Sr₂MnWO₆ (strontium manganese tungsten oxide) in R3, no. 146
functional: ML-HSE
estimated least direct gap: 3.06 eV

BaH₂At in Fmmm, no. 69
functional: ML-r2SCAN+rVV10
estimated least direct gap: 3.33 eV

Mg2SnThN4 in P21/m
functional: ML-HSE
estimated least direct gap: 2.52 eV

Pb9O4Br10 in P4/n
functional: ML-r2SCAN+rVV10
estimated least direct gap: 3.21 eV

CsHSi₃O₂ in P2₁/c, no. 14
functional: ML-r²SCAN
estimated least direct gap: 2.24 eV

BaNiW2O8 in P-3m1
functional: ML-r²SCAN
estimated least direct gap: 4.00 eV

Mg₃Li₂O₇ (magnesium lithium oxide) in Cmc2₁, no. 36
functional: ML-r2SCANh
estimated least direct gap: 4.86 eV

Zn3SbN in Pm-3m
functional: ML-HSE
estimated least direct gap: 0.72 eV

SrCuScTe₃ (strontium copper scandium telluride) in Cmcm, no. 63
functional: ML-r2SCAN+rVV10
estimated least direct gap: 0.64 eV

Li₉Ga₃TcP₉ (lithium gallium technetium phosphide) in R32, no. 155
functional: ML-r2SCAN+rVV10
estimated least direct gap: 0.74 eV

YFeTeO₆ in P3̄1c, no. 163
functional: ML-r²SCAN
estimated least direct gap: 2.17 eV

TlZn3Hg2Pd3F15 in Imma
functional: ML-r2SCAN+U
estimated least direct gap: 1.00 eV